Surrogate-model predictions

bulk hexagonal BN, Fe_i interstitial beside carbon at a nitrogen site by ML-HSE06 => defect-pair binding energy for C_N(-1) + Fe_i(0) → C_N–Fe_i(-1) 0.71 eV
monoclinic Ga2O3, P on O's site next to Ti on Ga's site by ML-estimated HSE06 => reaction energy gain for P_O(+1) + Ti_Ga(+1) → P_O–Ti_Ga(+2) -0.36 eV
zinc-blende ZnTe, extra O atom between lattice sites directly beside P substituting for Te by ML-estimated HSE06 => binding energy in the neutral charge state 0.86 eV
α-Al2O3, Ba on the Al site next to a Cl_i interstitial by estimated HSE06 (remark: shallow levels aren't counted) => transition level above valence band (+3/+2) 0.11 eV
bulk 2H-MoS2, interstitial Cu atom and one Ti atom in place of a host Mo atom on neighbouring sites by ML-predicted HSE06 => binding energy with the Fermi level at mid-gap 1.11 eV
3C-SiC in F-43m, complex of As in place of one Si atom and B at a Si site by ML-HSE06 => binding energy for all-neutral constituents 2.35 eV
zinc-blende AlAs, substitutional Mn on the Al sublattice paired with a V_Al vacancy by estimated HSE06 (remark: shallow levels aren't counted) => (-1/-2) level measured from the valence band maximum 1.02 eV
Y3Al5O12 in Ia-3d, Ge on interstitial sites carrying total charge 0, garnet by ML-predicted r2SCAN => migration barrier 0.6 eV
cubic diamond (C), interstitial Ni next to substitutional P on the C site by ML-predicted HSE06 => binding energy of the -1 complex 2.24 eV
CdTe in F-43m, O_Te–V_Te complex carrying total charge -2, zinc-blende by ML-r2SCAN => activation energy for migration 1.82 eV
bixbyite In2O3, Na at an interstitial site adjacent to S substituting for O by ML-predicted HSE06 => association energy for S_O(0) + Na_i(+1) → S_O–Na_i(+1) 0.06 eV
hexagonal La2O3 in P-3m1, substitutional tin on the lanthanum sublattice next to a manganese interstitial by ML-predicted HSE06 => binding energy of the pair in charge state -4 0.65 eV